| Formula | Functional | Remark | Result |
|---|---|---|---|
| melt-quenched amorphous (SnO2)0.81(ZrO2)0.19 | ML-r²SCAN | a learned potential made the glass | static dielectric constant 15.7 |
| Ti2GaN (0001)/trigonal GeO2 (10-10) interface | ML-r²SCAN+rVV10 with HSE06 band edges | this method failed a lab check | electron barrier 0.39 eV |